Approximate values: calculated results with some random noise added.

Our approximate r2SCAN estimate of the 3D migration barrier for Ga migration by the interstitial mechanism in ZnSe (F-43m, zinc-blende, charge +3) is about 1.9 eV.
According to approximate r2SCAN, the impurity segregation energy (interface minus bulk Si0.75Ge0.25) for the Si0.75Ge0.25/Si(001) heterojunction with C on an interfacial Ge or Si site (at a coverage of 0.42 × 10¹⁴ atoms cm⁻²) (remark: the alloy is an ordered stand-in) equals -0.15 eV.
Note on the V_O–Si_Sc complex in cubic Sc2O3: metastable donor level (+/0) above Ev with approximate r2SCAN is 4.25 eV.
Estimated shift in the band lineup of Ge with respect to Si for interstitial O at the Ge/Si(111) interface (at a coverage of 1.95 × 10¹⁴ atoms cm⁻²) (approximate HSE06): about 0.0 eV.
Method: approximate HSE06; property: 3D migration barrier; structure: Br diffusing interstitially in fluorite-type CaF2 (+1 charge state); value: 0.86 eV.
Using approximate HSE06, we find that the association energy (isolated defects minus complex) for (N_O–V_O)[0] formed from N_O[−] + V_O[+] for the V_O–N_O complex in alpha-Al2O3 is about 0.75 eV.
The predicted rigid work of separation for a film of Ru3Zn on a-SiO2 (remark: a learned potential made the glass), using approximate r2SCAN, is 0.4 J/m².
Approximate PBE0 puts the association energy (isolated defects minus complex) for (In_Hf–Ta_Hf)[+] formed from In_Hf[0] + Ta_Hf[+] for the Ta_Hf–In_Hf complex in monoclinic HfO2 at about 0.53 eV.
